Estimated by a model fitted to DFT

When the F$_\text{O}$–C$_\text{Hf}$ pair in monoclinic HfO$_2$ is calculated with ML-predicted HSE, the binding energy (positive if they attract) (Fermi level at mid-gap) is 0.77 eV.